Within ML-r2SCAN+rVV10 shifted to the HSE06 gap, hexagonal Ba4OBr6 in #186 is found to have a zero-frequency electronic birefringence Δn(0) of 0.0055.
monoclinic francium yttrium scandium oxide (Fr4YScO6) in #14 was studied in ML-r2SCAN+U shifted to the HSE06 gap, where its zero-frequency electronic birefringence Δn(0) equals 0.062.